ML-r²SCANh predicts that O10SSeZr2 (space group C2/c, no. 15) has a static relative permittivity of 10.8.
ML-r²SCAN+rVV10 gives As3Mn2Sr2 (space group Pnnm, no. 58) (remark: without LO-TO splitting) a maximum zone-center phonon frequency (no LO-TO splitting) of 256 cm^-1.